Machine-learning estimates, not calculations

## polar orthorhombic HfO2, Ag on Hf's site next to C on O's site
surrogate HSE06 results
remark: shallow levels aren't counted
CBM-referenced depth of ε(-1/-2): 2.3 eV

## diamond, single Fe interstitial as a nearest neighbour of Ge at a site normally held by C
estimated HSE06 results
reaction energy gain for Ge_C(0) + Fe_i(+1) → Ge_C–Fe_i(+1): 0.05 eV

## SiC (space group P63mc), La on the C site paired with a C vacancy in charge state +3, 4H
surrogate r2SCAN results
diffusion barrier: 5.54 eV

## HfSiO4 (space group I41/amd), O atom occupying a Hf site beside Nb at a Si site
ML-HSE06 results
remark: shallow levels aren't counted
distance of the -5/-6 level below the conduction band: 0.09 eV

## α-quartz SiO2, Si_O-O_i complex
ML-predicted HSE06 results
pair binding energy at total charge -4: -0.97 eV

## wurtzite AlN, first-neighbour pair formed by Be occupying one Al site and substitutional Si on the N site
ML-HSE06 results
remark: shallow levels aren't counted
transition level above valence band (+2/+1): 1.82 eV

## bulk 2H-WSe2, Ni_i-Ni_i pair
estimated HSE06 results
neutral binding energy: 0.11 eV

## diamond cubic Si (space group Fd-3m), As-on-Si substitution as a nearest neighbour of the O_Si substitutional defect
surrogate HSE06 results
remark: shallow levels aren't counted
transition level above valence band (0/-1): 1 eV

## monoclinic Ga2O3, C atom occupying an O site next to Mo in place of one Ga atom
ML-HSE06 results
remark: shallow levels aren't counted
location of ε(+1/0) above the valence band edge: 2.9 eV

## zinc-blende InP (space group F-43m), vacancy of In next to interstitial Mn
ML-predicted HSE06 results
remark: shallow levels aren't counted
-1/-2 charge-state transition energy above the VBM: 1.33 eV

## θ-Al2O3, nearest-neighbour configuration of As at a site normally held by O and the Ca-on-Al substitution
ML-estimated HSE06 results
remark: shallow levels aren't counted
location of ε(+2/+1) above the valence band edge: 2.02 eV

## monoclinic ZrO2 (space group P21/c), nearest-neighbour pair of one Al atom in place of a host Zr atom and In at a site normally held by Zr
ML-predicted HSE06 results
defect-pair binding energy for Al_Zr(0) + In_Zr(0) → Al_Zr–In_Zr(0): 1.53 eV

## zinc-blende GaSb, nearest-neighbor pair of a beryllium atom at an interstitial site and germanium replacing a gallium atom
estimated HSE06 results
remark: shallow levels aren't counted
position of the +3/+1 level above the VBM: 0.02 eV

## La2O3, interstitial Re atom in the +1 charge state, hexagonal
ML-predicted HSE06 results
hopping barrier for long-range diffusion: 1.76 eV

## bixbyite In2O3 (space group Ia-3), one Si atom in place of a host O atom and the S-on-O substitution side by side
ML-HSE06 results
binding energy (positive if they attract) (S_O(0) + Si_O(+2) → S_O–Si_O(+2)): 1.05 eV

## zinc-blende CdTe, vacancy of Cd next to interstitial F
estimated HSE06 results
binding energy (Fermi level at the conduction band's bottom): -0.7 eV

## rutile SnO2, Cd on Sn's site next to Nb on Sn's site
estimated HSE06 results
remark: shallow levels aren't counted
E(+1/0) − E_VBM: 0.4 eV

## TiO2 (space group P42/mnm), Re atom at an interstitial site carrying total charge +2, rutile
ML-estimated HSE06 results
migration enthalpy: 2.19 eV

## h-BN (space group P63/mmc), Ta_B substitution beside Lu in place of one B atom
estimated HSE06 results
remark: shallow levels aren't counted
0/-1 charge-state transition energy above the VBM: 4.76 eV

## wurtzite GaN, Na substituting for Ga adjacent to the Si-on-Ga substitution
ML-predicted HSE06 results
remark: shallow levels aren't counted
0/-1 thermodynamic level (from VBM): 0.8 eV

## Hf0.5Zr0.5O2 in hafnia's polar orthorhombic form, with Hf and Zr in alternate (001) planes, Li on Zr's site next to a vacancy of Hf
estimated HSE06 results
remark: shallow levels aren't counted
-1/-2 level, VBM-referenced: 1.67 eV

## α-SnO (space group P4/nmm), Ga_Sn substitutional defect next to the Hf_Sn substitutional defect
surrogate HSE06 results
stabilization energy of the pair in Ga_Sn(0) + Hf_Sn(0) → Ga_Sn–Hf_Sn(0): 0.06 eV

## zinc-blende BAs, nearest-neighbour configuration of a single Cl interstitial and substitutional P on the As site
surrogate HSE06 results
charge-neutral pair binding energy: 0.53 eV

## CoSi2, Zn substituting Si and migrating via a Si vacancy, fluorite-type
ML-r2SCAN results
long-range migration barrier: 1.83 eV